Estimated by a model fitted to DFT

ML-predicted r²SCAN+rVV10 predicts that Tl2PtCl6(111) (Fm-3m)/Ca3GeO(110) (Imma) has an ideal work of separation (W_sep) of 2.18 J/m².
ML-predicted r²SCAN+rVV10 gives LiPd(0001) (P-6m2)/AlGaN2(110) (Pmc2_1) [wurtzite (10-10)] (remark: this method failed a lab check: work of separation) an ideal work of separation (W_sep) of 2 J/m².
ML-predicted r²SCAN+rVV10 gives LaPd3(111) (Pm-3m)/FeNi(101) (P4/mmm) an ideal work of separation (W_sep) of 2.86 J/m².
ML-predicted r²SCAN+rVV10 gives Pm-3m VTc(110) on Fd-3m LaNi2(100) an ideal work of separation (W_sep) of 3.62 J/m².
ML-predicted r²SCAN+rVV10 gives Im-3m Na(100) on I4/mcm CsN3(112) (remark: this method failed a lab check: work of separation) an ideal work of separation (W_sep) of 0.4 J/m².
ML-predicted r²SCAN+rVV10 predicts that NiSi(111) (Pnma)/ScB2(11-20) (P6/mmm) has an ideal work of separation (W_sep) of 3.88 J/m².
ML-predicted r²SCAN+rVV10 predicts that TiIr3(100) (Pm-3m)/NaF(100) (Fm-3m) (remark: this method failed a lab check: work of separation) has an ideal work of separation (W_sep) of 0.5 J/m².
ML-predicted r²SCAN+rVV10 gives KF(100) (Fm-3m)/Al2O3(100) (C2/m) an ideal work of separation (W_sep) of 0.61 J/m².
ML-predicted r²SCAN+rVV10 predicts that HoHg(110) (Pm-3m)/YPt2(111) (Fd-3m) has an ideal work of separation (W_sep) of 3.02 J/m².
ML-predicted r²SCAN+rVV10 predicts that I4/mmm Ba2HfS4(001) on Fm-3m CaF2(110) has an ideal work of separation (W_sep) of 0.47 J/m².
ML-predicted r²SCAN+rVV10 gives W(110) (Im-3m)/CuAu(110) (P4/mmm) an ideal work of separation (W_sep) of 4.28 J/m².
ML-predicted r²SCAN+rVV10 gives CoGa(110) (Pm-3m)/Pd(100) (Fm-3m) an ideal work of separation (W_sep) of 3.88 J/m².
ML-predicted r²SCAN+rVV10 gives Bi3Se4(0001) (R-3m)/Nb4AlC3(0001) (P6_3/mmc) an ideal work of separation (W_sep) of 3.05 J/m².
ML-predicted r²SCAN+rVV10 gives P63/mmc Co(10-10) on I4/m Ti4O5(100) an ideal work of separation (W_sep) of 3.51 J/m².
ML-predicted r²SCAN+rVV10 gives Au(110) (Fm-3m)/Ga(100) (Cmce) an ideal work of separation (W_sep) of 2.06 J/m².
ML-predicted r²SCAN+rVV10 gives Y2BiO2(101) (I4/mmm)/TiSi2(010) (Cmcm) an ideal work of separation (W_sep) of 1.57 J/m².
ML-predicted r²SCAN+rVV10 gives P-6m2 WC(11-20) on F-43m CuBr(110) (remark: this method failed a lab check: work of separation) an ideal work of separation (W_sep) of 1.69 J/m².
ML-predicted r²SCAN+rVV10 gives Co2MnSi(110) (Fm-3m)/Co2MnAl(100) (Fm-3m) an ideal work of separation (W_sep) of 4.43 J/m².
ML-predicted r²SCAN+rVV10 gives FeAl3Si2(110) (Pbcn)/SiC(110) (F-43m) (remark: this method failed a lab check: work of separation) an ideal work of separation (W_sep) of 2.8 J/m².
ML-predicted r²SCAN+rVV10 gives LaZn5(11-21) (P6/mmm)/Be(0001) (P6_3/mmc) an ideal work of separation (W_sep) of 2.33 J/m².
ML-predicted r²SCAN+rVV10 gives YZn(110) (Pm-3m)/BaAg5(11-21) (P6/mmm) an ideal work of separation (W_sep) of 1.85 J/m².
ML-predicted r²SCAN+rVV10 gives P6/mmm NdGa2(10-11) on P4/nmm AgLaOS(102) (remark: this method failed a lab check: work of separation) an ideal work of separation (W_sep) of 1.51 J/m².
ML-predicted r²SCAN+rVV10 predicts that SrMg(100) (Pm-3m)/RbN3(112) (I4/mcm) (remark: this method failed a lab check: work of separation) has an ideal work of separation (W_sep) of 0.55 J/m².
ML-predicted r²SCAN+rVV10 predicts that Pm-3n Nb3Au(100) on Fm-3m MgS(100) (remark: this method failed a lab check: work of separation) has an ideal work of separation (W_sep) of 1.48 J/m².